# ML estimates for materials that may not exist

an ML model of a dielectric-dependent hybrid + spin-orbit coupling gives a Sr$_{0.5}$Pb$_{0.5}$Zr$_{0.75}$Hf$_{0.25}$O$_{3}$/Sr$_{0.5}$Ba$_{0.5}$TiO$_{3}$ heterostructure, pseudomorphic on BaSn$_{0.5}$Ti$_{0.5}$O$_{3}$(001) (remark: this method failed a lab check) a hole barrier from the first layer into the second of 0.47 eV.

an ML model of a dielectric-dependent hybrid + spin-orbit coupling predicts that a β-Al$_{0.75}$In$_{0.5}$Ga$_{0.75}$O$_{3}$/β-Al$_{1.25}$In$_{0.25}$Ga$_{0.5}$O$_{3}$ heterostructure, pseudomorphic on β-In$_{0.5}$Ga$_{1.5}$O$_{3}$(010) (remark: this method failed a lab check) has a hole barrier from the first layer into the second of 0.13 eV.

an ML model of a dielectric-dependent hybrid + spin-orbit coupling predicts that a β-Ga$_{1.25}$Al$_{0.75}$O$_{3}$/β-Ga$_{0.75}$Al$_{1.25}$O$_{3}$ heterostructure, pseudomorphic on β-In$_{0.25}$Ga$_{1.75}$O$_{3}$(010) (remark: this method failed a lab check) has a hole barrier from the first layer into the second of 0.10 eV.

an ML model of a dielectric-dependent hybrid + spin-orbit coupling predicts that a SrGe$_{0.25}$Sn$_{0.75}$O$_{3}$/Pb$_{0.5}$Sr$_{0.5}$TiO$_{3}$ heterostructure, pseudomorphic on PbHfO$_{3}$(001) (remark: this method failed a lab check) has a hole barrier from the first layer into the second of -1.22 eV.

an ML model of a dielectric-dependent hybrid + spin-orbit coupling predicts that an YInO$_{3}$/PbHfO$_{3}$ heterostructure, pseudomorphic on KTa$_{0.25}$Nb$_{0.75}$O$_{3}$(001) (remark: this method failed a lab check) has a hole barrier from the first layer into the second of -0.57 eV.

an ML model of a dielectric-dependent hybrid + spin-orbit coupling predicts that a LaSc$_{0.25}$Al$_{0.75}$O$_{3}$/LaAlO$_{3}$ heterostructure, pseudomorphic on KNbO$_{3}$(001) (remark: this method failed a lab check) has a hole barrier from the first layer into the second of -0.07 eV.

an ML model of a dielectric-dependent hybrid + spin-orbit coupling gives a β-Ga$_{2}$O$_{3}$/β-Al$_{1.25}$In$_{0.5}$Ga$_{0.25}$O$_{3}$ heterostructure, pseudomorphic on β-AlIn$_{0.25}$Ga$_{0.75}$O$_{3}$(010) (remark: this method failed a lab check) a hole barrier from the first layer into the second of 0.13 eV.

an ML model of a dielectric-dependent hybrid + spin-orbit coupling gives a CaZrO$_{3}$/Pb$_{0.5}$Ba$_{0.5}$TiO$_{3}$ heterostructure, pseudomorphic on BaSnO$_{3}$(001) (remark: this method failed a lab check) a hole barrier from the first layer into the second of -1.17 eV.

an ML model of a dielectric-dependent hybrid + spin-orbit coupling gives PbTiO3/Sr0.5Pb0.5Sn0.75Ge0.25O3 on SrTiO3(001) (remark: this method failed a lab check) a hole barrier from the first layer into the second of 0.57 eV.

an ML model of a dielectric-dependent hybrid + spin-orbit coupling predicts that a KTaO$_{3}$/AgTaO$_{3}$ heterostructure, pseudomorphic on PbTiO$_{3}$(001) (remark: this method failed a lab check) has a hole barrier from the first layer into the second of -0.72 eV.

an ML model of a dielectric-dependent hybrid + spin-orbit coupling gives a β-Ga$_{1.5}$Al$_{0.5}$O$_{3}$/β-Al$_{1.25}$In$_{0.5}$Ga$_{0.25}$O$_{3}$ heterostructure, pseudomorphic on β-Ga$_{2}$O$_{3}$($\bar{2}$01) (remark: this method failed a lab check) a hole barrier from the first layer into the second of -0.13 eV.

an ML model of a dielectric-dependent hybrid + spin-orbit coupling predicts that BiAl0.75Sc0.25O3/AgSbO3 on LaGaO3(001) (remark: this method failed a lab check) has a hole barrier from the first layer into the second of 0.06 eV.